Formula	Space group	Theory	Bulk modulus [GPa]
ZrTi₂N₃	Immm, no. 71	ML-r2SCAN	277
KHf₂N₃	C2/m, no. 12	ML-r2SCAN	153